Output of a DFT surrogate for known or invented materials (not calculations)

1. Sr3Ag2In (P4/mmm): ML-DFT (r2SCAN) characteristic Debye temperature Θ 188 K
2. Y6Bi2TeSe3 (C2/m): ML-DFT (r2SCAN) characteristic Debye temperature Θ 269 K
3. Ge7InBi2 (I4/mmm): ML-DFT (r2SCAN) characteristic Debye temperature Θ 193 K
4. Ba2GdO3 (P-3m1): ML-DFT (r2SCAN) characteristic Debye temperature Θ 337 K
5. Ca3Zn3Al8 (C2/m): ML-DFT (r2SCAN) characteristic Debye temperature Θ 425 K
6. DyGaO3 (Pnma): ML-DFT (r2SCAN) characteristic Debye temperature Θ 504 K
7. SrMg2Ga4 (Immm): ML-DFT (r2SCAN) characteristic Debye temperature Θ 299 K
8. Sr3GdInTe6 (R-3c): ML-r2SCAN+rVV10 characteristic Debye temperature Θ 199 K
9. MnGaIS6 (P-31c): ML-r2SCAN+U characteristic Debye temperature Θ 269 K
10. Y2RhPd7P3 (I-4m2): ML-DFT (r2SCAN) characteristic Debye temperature Θ 315 K
11. La6NiAl2 (P-62m): ML-DFT (r2SCAN) characteristic Debye temperature Θ 183 K
12. MnGa(PO4)2 (P2_1/m): ML-r2SCAN+U characteristic Debye temperature Θ 521 K
13. K3Pr7MgBr26 (R3): ML-r2SCAN+rVV10 characteristic Debye temperature Θ 151 K
14. Sr2ScO4 (I4/mmm): ML-DFT (r2SCAN) characteristic Debye temperature Θ 474 K
15. Sr2ScInTe5 (Cmc21): ML-r2SCAN+rVV10 characteristic Debye temperature Θ 195 K
16. ZrCuGa (P-6m2): ML-DFT (r2SCAN) characteristic Debye temperature Θ 434 K
17. W3PtRu2 (P4/mmm): ML-DFT (r2SCAN) characteristic Debye temperature Θ 403 K
18. CaEr2O6 (Amm2): ML-r2SCAN+U characteristic Debye temperature Θ 435 K
19. La2IrSn4 (Pbca): ML-DFT (r2SCAN) characteristic Debye temperature Θ 227 K
20. BeAgPRhF2 (R3m): ML-DFT (r2SCAN) characteristic Debye temperature Θ 325 K
21. Co23B6 (Fm-3m): ML-DFT (r2SCAN) characteristic Debye temperature Θ 527 K
22. Mg15In (P-6m2): ML-DFT (r2SCAN) characteristic Debye temperature Θ 376 K
23. V15Fe8C3 (P3m1): ML-DFT (r2SCAN) characteristic Debye temperature Θ 577 K
24. V14H10O6La (C2/m): ML-r2SCAN+rVV10 characteristic Debye temperature Θ 563 K